Surrogate-model predictions

rock-salt MgO, Be on Mg's site next to P on Mg's site
functional: ML-HSE06
fixed-charge binding energy for Be_Mg(0) + P_Mg(-1) → Be_Mg–P_Mg(-1): 1.23 eV

wurtzite GaN (P63mc), single Hf atom replacing Ga and substitutional Y on the Ga site on neighbouring sites
functional: ML-predicted HSE06
charge-conserving binding energy for Hf_Ga(+1) + Y_Ga(0) → Hf_Ga–Y_Ga(+1): 0.07 eV